ML-r2SCAN+rVV10 with HSE06 band edges predicts that an interstitial hydrogen atom in CaCu<sub>2</sub>S<sub>2</sub> (Pnma, orthorhombic) (Δμ at the growth limit of lowest defect ΔH<sub>f</sub>) (remark: further charges may be stable) has a defect formation energy at mid-gap of 2.0 eV. an ML model of a dielectric-dependent hybrid with spin–orbit coupling predicts that Y<sub>0.5</sub>La<sub>0.5</sub>LuO<sub>3</sub>/Pb<sub>0.5</sub>Ba<sub>0.5</sub>ZrO<sub>3</sub>, strained to La<sub>0.5</sub>Y<sub>0.5</sub>ScO<sub>3</sub> (001) (remark: this method failed a lab check) has a conduction band discontinuity ΔE<sub>c</sub> (positive if higher in the second layer) of -2.4 eV. ML-r2SCAN+rVV10 predicts that the (101) surface plane of LiGaO<sub>2</sub> (Pnma, orthorhombic) has an ionization energy of 5.7 eV. ML-r²SCAN predicts that a MnSb gate on SiO<sub>2</sub> (remark: a learned potential made the glass; this method failed a lab check) has an effective gate work function φ<sub>m</sub>,eff of 4.6 eV. ML-r2SCAN with HSE06's shift predicts that amorphous Y37Sr36Al27 oxynitride with 30% N (remark: a learned potential made the glass; this method failed a lab check) has a predicted E<sub>g</sub> (Tauc) of 3.3 eV. ML-r²SCAN gives the (10-12) surface of ScAl3 (P63/mmc) a surface energy γ of 1.4 J/m². ML-r²SCAN predicts that the (0001) surface plane of Rb<sub>4</sub>PdS (R-3m, rhombohedral) has an energy of adsorption of H<sub>2</sub>O (r²SCAN meta-GGA) of -0.6 eV. ML-PBEsol with spin–orbit coupling predicts that Ag3Sn3Te2Rh3 (P-6m2) has a bulk resistivity at room temperature of 31 μΩ-cm. ML-r²SCAN gives Y4AgIn (I-43m) a predicted energy band gap of 0.0 eV. an ML model of a calculation of effective masses (r2SCAN on HSE06's structure, without spin-orbit coupling) gives Hf<sub>4</sub>Ti<sub>2</sub>C<sub>3</sub>N<sub>12</sub> (P-1, triclinic) an avg. m<sub>h</sub>* of 1.4 m_e. ML-r²SCAN gives the (331) surface plane of Ti<sub>6</sub>MoIr<sub>5</sub> (Cmmm, orthorhombic) a surface energy γ of 2.5 J/m². ML-HSE predicts that BaCa2CdS4 (Cmcm) has a predicted energy band gap of 3.2 eV. ML-r2SCAN+rVV10 with HSE06 band edges predicts that a Ni(111)/NaF(110) (rock salt structure) stack has an electron Schottky barrier of 3.4 eV. ML-RPBE gives the (001) surface plane of CsCeThTe<sub>6</sub> (Amm2, orthorhombic) a RPBE adsorption energy of H of 0.5 eV. ML-r2SCAN+rVV10 gives ZnCd<sub>4</sub>S<sub>5</sub> (P-3m1, trigonal) a direction-averaged phonon thermal conductivity of the isotopically pure crystal at room temperature from the Boltzmann transport equation with r2SCAN of 2.3 W/mK. ML-r2SCAN+U gives the (310) surface of MnGe2O6 (Pbcn) an ionization energy of 7.6 eV.